Estimates for ideal, clean interfaces

Crystal; Functional; Ideal work of separation [J/m^2]
tetragonal CuAl2(101)/fcc Cu(111); estimated r²SCAN+rVV10; 2.91